## amorphous Ti₀.₉B₀.₁O₁.₉₅/ML molybdenum ditelluride interface
ML-r2SCAN with hybrid band edges results
remark: a learned potential made the glass; this method failed a lab check
conduction band lineup (insulator measured from the semiconductor): -0.12 eV

## amorphous P₀.₆Al₀.₄O₂.₁/4H-SiC interface
ML-r2SCAN with hybrid band edges results
remark: a learned potential made the glass; this method failed a lab check
conduction band lineup (insulator measured from the semiconductor): 3.37 eV

## amorphous Ta₀.₆Zn₀.₄O₁.₆₃N₀.₁₈/ML molybdenum ditelluride interface
ML-r2SCAN with hybrid band edges results
remark: a learned potential made the glass; this method failed a lab check
conduction band lineup (insulator measured from the semiconductor): 1.02 eV

## amorphous Ho0.7Be0.3O1.35 on SiGe
ML-r2SCAN with hybrid band edges results
remark: a learned potential made the glass; this method failed a lab check; 4f levels left out
conduction band lineup (insulator measured from the semiconductor): 2.34 eV

## amorphous Si0.7Al0.3O1.85 on monolayer WSe2
ML-r2SCAN with hybrid band edges results
remark: a learned potential made the glass; this method failed a lab check
conduction band lineup (insulator measured from the semiconductor): 1.98 eV

## amorphous BO₁.₂₉N₀.₁₄/silicon interface
ML-r2SCAN with hybrid band edges results
remark: a learned potential made the glass; this method failed a lab check
conduction band lineup (insulator measured from the semiconductor): 3.58 eV

## amorphous Nd₀.₉In₀.₁O₁.₅/4H-SiC interface
ML-r2SCAN with hybrid band edges results
remark: a learned potential made the glass; this method failed a lab check; 4f levels left out
conduction band lineup (insulator measured from the semiconductor): -0.53 eV

## amorphous Ta₀.₈Y₀.₂O₂.₃/ML molybdenum disulfide interface
ML-r2SCAN with hybrid band edges results
remark: a learned potential made the glass; this method failed a lab check
conduction band lineup (insulator measured from the semiconductor): 1.45 eV

## amorphous Tm₀.₇Ta₀.₃O₁.₈/gallium nitride interface
ML-r2SCAN with hybrid band edges results
remark: a learned potential made the glass; this method failed a lab check; 4f levels left out
conduction band lineup (insulator measured from the semiconductor): 1.65 eV

## amorphous TaYO₄/silicon interface
ML-r2SCAN with hybrid band edges results
remark: a learned potential made the glass; this method failed a lab check
conduction band lineup (insulator measured from the semiconductor): 1.15 eV

## amorphous Zr₀.₈Ta₀.₂O₂.₁/Ga₂AsP interface
ML-r2SCAN with hybrid band edges results
remark: a learned potential made the glass; this method failed a lab check
conduction band lineup (insulator measured from the semiconductor): 1.03 eV

## amorphous Hf₀.₅Si₀.₅O₁.₄₅N₀.₃₆/gallium antimonide interface
ML-r2SCAN with hybrid band edges results
remark: a learned potential made the glass; this method failed a lab check
conduction band lineup (insulator measured from the semiconductor): 2.57 eV

## amorphous Tm₀.₉Er₀.₁O₁.₅/gallium nitride interface
ML-r2SCAN with hybrid band edges results
remark: a learned potential made the glass; this method failed a lab check; 4f levels left out
conduction band lineup (insulator measured from the semiconductor): 1.34 eV

## amorphous B₀.₈Ba₀.₂O₁.₄/gallium nitride interface
ML-r2SCAN with hybrid band edges results
remark: a learned potential made the glass; this method failed a lab check
conduction band lineup (insulator measured from the semiconductor): 3.34 eV

## amorphous zinc oxide/germanium interface
ML-r2SCAN with hybrid band edges results
remark: a learned potential made the glass; this method failed a lab check
conduction band lineup (insulator measured from the semiconductor): 0.04 eV

## amorphous Sr₀.₈Si₀.₂O₁.₂/ML tungsten disulfide interface
ML-r2SCAN with hybrid band edges results
remark: a learned potential made the glass; this method failed a lab check
conduction band lineup (insulator measured from the semiconductor): 3.17 eV

## amorphous Hf₀.₆Ta₀.₄O₂.₂/gallium nitride interface
ML-r2SCAN with hybrid band edges results
remark: a learned potential made the glass; this method failed a lab check
conduction band lineup (insulator measured from the semiconductor): 1.59 eV

## amorphous Y₀.₉La₀.₁O₁.₂₉N₀.₁₄/indium phosphide interface
ML-r2SCAN with hybrid band edges results
remark: a learned potential made the glass; this method failed a lab check
conduction band lineup (insulator measured from the semiconductor): 2.13 eV

## amorphous Hf₀.₉Si₀.₁O₂/gallium nitride interface
ML-r2SCAN with hybrid band edges results
remark: a learned potential made the glass; this method failed a lab check
conduction band lineup (insulator measured from the semiconductor): 2.10 eV

## amorphous Sc₀.₈Tb₀.₂O₀.₉₁N₀.₃₉/4H-SiC interface
ML-r2SCAN with hybrid band edges results
remark: a learned potential made the glass; this method failed a lab check; 4f levels left out
conduction band lineup (insulator measured from the semiconductor): 0.00 eV

## amorphous In₀.₆Ta₀.₄O₁.₉/germanium interface
ML-r2SCAN with hybrid band edges results
remark: a learned potential made the glass; this method failed a lab check
conduction band lineup (insulator measured from the semiconductor): 0.64 eV

## amorphous Ti1Se1.71N0.19 on InGaAs2
ML-r2SCAN with hybrid band edges results
remark: a learned potential made the glass; this method failed a lab check
conduction band lineup (insulator measured from the semiconductor): 1.41 eV

## amorphous Al₀.₉Be₀.₁O₁.₄₅/4H-SiC interface
ML-r2SCAN with hybrid band edges results
remark: a learned potential made the glass; this method failed a lab check
conduction band lineup (insulator measured from the semiconductor): 1.02 eV

## amorphous Ba₀.₇Ta₀.₃O₁.₄₅/4H-SiC interface
ML-r2SCAN with hybrid band edges results
remark: a learned potential made the glass; this method failed a lab check
conduction band lineup (insulator measured from the semiconductor): 0.01 eV

## amorphous P₂Ti₂O₉/InGaAs₂ interface
ML-r2SCAN with hybrid band edges results
remark: a learned potential made the glass; this method failed a lab check
conduction band lineup (insulator measured from the semiconductor): 2.01 eV

## amorphous MgSrO2 on Si
ML-r2SCAN with hybrid band edges results
remark: a learned potential made the glass; this method failed a lab check
conduction band lineup (insulator measured from the semiconductor): 1.26 eV

## amorphous Nb₀.₇Ti₀.₃O₁.₄₃N₀.₆₁/indium phosphide interface
ML-r2SCAN with hybrid band edges results
remark: a learned potential made the glass; this method failed a lab check
conduction band lineup (insulator measured from the semiconductor): 0.81 eV

## amorphous HfO₁.₇₁N₀.₁₉/ML tungsten diselenide interface
ML-r2SCAN with hybrid band edges results
remark: a learned potential made the glass; this method failed a lab check
conduction band lineup (insulator measured from the semiconductor): 1.47 eV

## amorphous boron oxide/ML tungsten disulfide interface
ML-r2SCAN with hybrid band edges results
remark: a learned potential made the glass; this method failed a lab check
conduction band lineup (insulator measured from the semiconductor): 3.38 eV

## amorphous Mg₀.₈Sn₀.₂O₁.₂/silicon interface
ML-r2SCAN with hybrid band edges results
remark: a learned potential made the glass; this method failed a lab check
conduction band lineup (insulator measured from the semiconductor): 0.28 eV

## amorphous Mg₀.₉Hf₀.₁O₁.₁/silicon interface
ML-r2SCAN with hybrid band edges results
remark: a learned potential made the glass; this method failed a lab check
conduction band lineup (insulator measured from the semiconductor): 1.41 eV

## amorphous Ga0.6Sc0.4O1.5 on 4H-SiC
ML-r2SCAN with hybrid band edges results
remark: a learned potential made the glass; this method failed a lab check
conduction band lineup (insulator measured from the semiconductor): -0.19 eV